Approximate values: calculated results with some random noise added.

Method: approximate r²SCAN+rVV10 with HSE06 band edges; property: E$_c$(NaI) - E$_c$(GaP); structure: NaI(110) [Fm-3m] on GaP(110) [F-43m]; value: 1.62 eV.
For the binding energy of the complex (positive means attraction) for $\mathrm{O_{i}}^{2-}$ + $\mathrm{O_{i}}^{0}$ -> ($\mathrm{O_{i}}$–$\mathrm{O_{i}}$)$^{2-}$ for the $\mathrm{O_{i}}$–$\mathrm{O_{i}}$ complex in β-gallium sesquioxide, the approximate r2SCAN value is about 1.1 eV.
This section concerns HfSeS on WTeSe, whose E$_c$(HfSeS) - E$_c$(WTeSe) in approximate r²SCAN+rVV10 with HSE06 band edges is -0.54 eV.
Within approximate HSE06, the metastable ε(2−/3−) − E$_v$ for the $\mathrm{Al_{Zr}}$–$\mathrm{C_{O}}$ complex in m-zirconium(IV) oxide comes to about 3.1 eV.
Note on Cr migration by the interstitial mechanism in HfO2 (Pca21, polar orthorhombic, charge 0, unpaired electrons: 2) (remark: If the spin changes on the way, to 4 unpaired electrons, the barrier in r2SCAN could be as low as 1.75 eV; If the spin changes on the way, to 4 unpaired electrons, the barrier in HSE06 could be as low as 1.60 eV): ΔE$_m$ ([0 0 1] direction) with approximate r2SCAN is about 2.01 eV.
[approximate r²SCAN+rVV10 with HSE06 band edges] The E$_v$(PtP$_2$) - E$_v$(PtO$_2$) for PtP$_2$(110) [Pa-3] on PtO$_2$(100) [Pnnm] is about 0.26 eV.
Note that the approximate HSE06 binding energy of the complex (positive means attraction) for neutral pair from neutral constituents for the $\mathrm{B_{Si}}$–$\mathrm{Ga_{Si}}$ complex in zincblende SiGe (ordered alloy structure) (remark: B_Si–Ga_Si(-2) can rearrange into a lower defect; B_Si(-1) can rearrange into a lower defect) is about -0.71 eV.
In the case of N on O's site next to N on O's site in Si2N2O (Cmc21), the binding energy of the complex (positive means attraction) for neutral pair from neutral constituents from approximate HSE06 is 0.53 eV.
The entry for the W/AlGaAs$_2$(110) interface (remark: this method failed a lab check: a barrier's change between two contacts on one III–V crystal; this method failed a lab check: a barrier's change between two nitrides or other such compounds on Si or Ge) records the approximate r²SCAN with HSE06 band edges barrier height Φ$_{Bp}$ as about 1.3 eV.
